Surrogate-model predictions for real and hypothetical materials (not first-principles results).

crystal; space group; functional; remark; result
hexagonal NiRu7; P-6m2; ML-DFT (r2SCAN); -; average linear thermal expansivity at T = 300 K 7.2 ×10⁻⁶ K⁻¹
interface of AlP0.0625Sb0.9375 with Hg0.125Cd0.75Mg0.125S on Ge(110); -; ML-HSE06 + spin-orbit coupling; this method failed a lab check; ΔE_c (Hg0.125Cd0.75Mg0.125S relative to AlP0.0625Sb0.9375) -0.41 eV